Estimated by a model fitted to DFT

With surrogate HSE, we obtain for an I atom occupying a N lattice site adjacent to a Cd atom occupying an Al lattice site in w-AlN (remark: shallow levels aren't counted) an E(2+/1+) - E_VBM of 0.16 eV. Calculations on an Y atom occupying an Al lattice site adjacent to a Ga atom occupying an Al lattice site in theta-Al2O3 (C2/m) with estimated HSE yield an association energy (energy cost of separating the pair) for Ga_Al× + Y_Al× -> (Ga_Al-Y_Al)× of 0.01 eV. Calculations on a Te atom occupying a Si lattice site adjacent to a Ga atom occupying a C lattice site in 4H-SiC with estimated HSE yield an association energy (energy cost of separating the pair) for Ga_C′ + Te_Si× -> (Ga_C-Te_Si)′ of 0.68 eV. Calculations on an interstitial Cr atom adjacent to a Cu atom occupying a Mo lattice site in 2H-MoS2 (P6_3/mmc) with ML-HSE yield an association energy (energy cost of separating the pair) for Cu_Mo′′ + Cr_i• -> (Cu_Mo-Cr_i)′ of 2.62 eV. Calculations on a Sn atom occupying a W lattice site adjacent to a Sc atom occupying a W lattice site in tungstenite (WS2) (P6_3/mmc) with ML-predicted HSE yield an association energy (energy cost of separating the pair) for Sc_W′ + Sn_W′′ -> (Sc_W-Sn_W)′′′ of -0.83 eV. Calculations on a F atom occupying an O lattice site adjacent to a Be atom occupying a Si lattice site in sinoite (Si2N2O) with ML-estimated HSE (remark: shallow levels aren't counted) yield an E(1-/3-) - E_VBM of 6.12 eV. Calculations on Ti-vacancy-assisted migration of Ti-site Be in hcp Ti (P6_3/mmc) with ML-estimated r²SCAN yield a migration barrier of 0.88 eV. Calculations on an interstitial Fe atom adjacent to a Li atom occupying a Zr lattice site in ordered Hf0.5Zr0.5O2 (Pc) (alloy in an ordered configuration) with estimated HSE (remark: shallow levels aren't counted) yield an E_CBM - E(2-/3-) of 1.07 eV. Calculations on an interstitial vanadium atom adjacent to an interstitial F atom in diamond cubic Si (Fd-3m) with estimated HSE yield an association energy (energy cost of separating the pair) for F_i• + vanadium_i× -> (F_i-vanadium_i)• of 1.35 eV. Calculations on an O vacancy defect adjacent to a C atom occupying a Zn lattice site in B4 ZnO with ML-predicted HSE yield an association energy (energy cost of separating the pair) for Fermi level at the conduction band minimum of 0.91 eV. With ML-estimated HSE, we obtain for Ag on Zn's site next to a vacancy of In in InGaZnO4 (P2/m) (an ordered alloy) an association energy (energy cost of separating the pair) for Ag_Zn′ + Vac_In′′ -> (Ag_Zn-Vac_In)′′′ of -0.19 eV. Calculations on a Re atom occupying a Mg lattice site adjacent to an Al atom occupying a Mg lattice site in periclase (MgO) with ML-estimated HSE yield an association energy (energy cost of separating the pair) for neutral pair from neutral constituents of 1.22 eV. Calculations on Ca on Si's site next to a vacancy of Si in β-Si3N4 (P63/m) with ML-estimated HSE (remark: shallow levels aren't counted) yield an E(5-/6-) - E_VBM of 4.21 eV. Calculations on an interstitial H atom adjacent to a S atom occupying an O lattice site in rutile (TiO2) with ML-estimated HSE yield an association energy (energy cost of separating the pair) for Fermi level in the middle of the gap of 0.12 eV. Calculations on a S atom occupying an As lattice site adjacent to an Al atom occupying a Ga lattice site in zinc blende GaAs with estimated HSE yield an association energy (energy cost of separating the pair) for neutral pair from neutral constituents of 0.07 eV. With ML-HSE, we obtain for a Hf atom occupying an Al lattice site adjacent to a C atom occupying an Al lattice site in rhombohedral perovskite LaAlO3 (remark: shallow levels aren't counted) an E(1-/2-) - E_VBM of 5.24 eV. With ML-predicted HSE, we obtain for an interstitial Mn atom adjacent to an Al atom occupying a Sn lattice site in cassiterite (SnO2) an association energy (energy cost of separating the pair) for neutral pair from neutral constituents of 2.99 eV. With surrogate HSE, we obtain for a Ga vacancy defect adjacent to a Ni atom occupying a Ga lattice site in monoclinic Ga2O3 (remark: shallow levels aren't counted) an E(1-/2-) - E_VBM of 1.99 eV. With ML-predicted r²SCAN, we obtain for C-vacancy-assisted migration of C-site Mn in diamond-cubic C (Fd-3m) (q=-1) a migration barrier of 7.43 eV. With ML-predicted HSE, we obtain for a Ca atom occupying a Zr lattice site adjacent to an As atom occupying a Zr lattice site in m-ZrO2 an association energy (energy cost of separating the pair) for As_Zr• + Ca_Zr′′ -> (As_Zr-Ca_Zr)′ of 0.81 eV. With ML-HSE, we obtain for an interstitial Co atom adjacent to a Si atom occupying an O lattice site in monoclinic HfO2 an association energy (energy cost of separating the pair) for Si_O•••• + Co_i•• -> (Si_O-Co_i)•••••• of -1.05 eV. With estimated r²SCAN, we obtain for diffusion of interstitial Mn in rutile GeO2 (P4_2/mnm) (q=+3) a migration barrier of 0.86 eV. Calculations on Nb-vacancy-assisted migration of Nb-site Ga in bcc Nb (Im-3m) with ML-predicted r²SCAN yield a migration barrier of 1.02 eV. With ML-estimated HSE, we obtain for Y on Ga's site next to interstitial H in zinc-blende GaP (F-43m) an association energy (energy cost of separating the pair) for Y_Ga× + H_i• -> (Y_Ga-H_i)• of 0.41 eV.